crystal  functional  free energy of segregation to grain boundaries [eV]
Tl in Al at 750 K  ML-r2SCAN  -0.74
Mn solute in Ni at 700 K  ML-r2SCAN  -0.21
Rh solute in Ta at 550 K  ML-r2SCAN  -0.61
Tl in Rh at 650 K  ML-r2SCAN  -0.80
Pd solute in Ti at 400 K  ML-r2SCAN  -0.33
As solute in Cu at 900 K  ML-r2SCAN  -0.58
Ti in Mo at 750 K  ML-r2SCAN  -0.10
Fe solute in Pt at 850 K  ML-r2SCAN  0.09
Ca in Pt at 850 K  ML-r2SCAN  -0.75
Au in Al at 850 K  ML-r2SCAN  -0.43
Bi in Pd at 850 K  ML-r2SCAN  -0.38
Y solute in Ir at 650 K  ML-r2SCAN  -1.47
As in Cu at 800 K  ML-r2SCAN  -0.58
Co solute in Pt at 750 K  ML-r2SCAN  0.05
La solute in Ni at 600 K  ML-r2SCAN  -2.20
Sn solute in W at 600 K  ML-r2SCAN  -1.55
Ga solute in Al at 400 K  ML-r2SCAN  -0.24
I solute in Ta at 900 K  ML-r2SCAN  -1.20
Ba solute in Ag at 600 K  ML-r2SCAN  -1.36
Mg solute in Co at 600 K  ML-r2SCAN  -0.53
Ga solute in Cu at 400 K  ML-r2SCAN  -0.23
Li solute in Ag at 450 K  ML-r2SCAN  -0.09
H in Rh at 700 K  ML-r2SCAN  -0.37
Br solute in Ag at 850 K  ML-r2SCAN  -0.49